Provenance: each value below was estimated by a machine-learned model emulating the named method, and none was calculated or measured. Some random noise has been added.

At the estimated r2SCAN+rVV10 level, the relaxed separation work for an overlayer of Ru(0001) on SrO(110) with oxygen at an areal density of 8.9 nm^-2 at the buried interface (remark: this method failed a lab check: a work of adhesion's change between two substrates) is about 1.19 J m-2.
What does estimated r2SCAN give for the relaxed interfacial work of separation of a film of Sn(100) on YF3(010) with boron at an areal density of 12.7 nm^-2 at the interface (remark: not checked against measurements)? 0.3 J m-2.
Applied to Al3Sc(111) on AlF3(01-12) with 2.1e14 atoms/cm² of carbon where the two meet (remark: not checked against measurements), estimated r2SCAN gives the interfacial work of separation as about 0.9 J m-2.
The estimated r2SCAN functional places the work of separation (relaxed separated slabs minus the joined interface, per unit area, with the impurity on its preferred side) for the Pd(111)/baddeleyite-structured ZrO2(111) boundary decorated with 7.1 nitrogen atoms per square nanometre (remark: not checked against measurements) at about 0.0 J m-2.
[estimated r2SCAN] The relaxed film-substrate work of separation for an interface holding oxygen at 0.36 monolayer coverage between Mg(0001) and B-ended ScB2(11-21) (remark: not checked against measurements) is 2.49 J m-2.
For the relaxed separation work for NaF(001) covered first with oxygen at 0.80 monolayer coverage and then with V(110) (remark: this method failed a lab check: a work of adhesion's change between two substrates), the estimated r2SCAN+rVV10 value is 0.4 J m-2.
Our estimated r2SCAN+rVV10 estimate of the work of separation (relaxed, with the impurity staying on whichever surface gives the lower energy) for the RuAl(110)/ScB2(10-11) interface with sulfur at a coverage of 0.14 ML (remark: this method has passed no lab check, and failed one on pairs that react) is 2.1 J m-2.
Result for Pb(001) on Si-ended Mo3Si(110) with an amount of silicon equivalent to 0.56 ML trapped beneath the film (remark: this method has passed no lab check, and failed one on pairs that react), estimated r2SCAN+rVV10 level, work of separation: about 1.1 J m-2.
